## Ta3Nb5Cr2O20 (Ibam, no. 72)
ML-r2SCAN+U results
splitting between the top valence band and the next same-spin band: 0.044 eV

## ScCr3(BO3)4 (R32, no. 155)
ML-r2SCAN+U results
splitting between the top valence band and the next same-spin band: 0.100 eV

## Eu2Te4O11 (C2/c, no. 15)
ML-r2SCAN meta-GGA results
splitting between the top valence band and the next same-spin band: 0.007 eV

## BaMn3PtO9 (R-3m, no. 166)
ML-r2SCAN+U results
splitting between the top valence band and the next same-spin band: 0.149 eV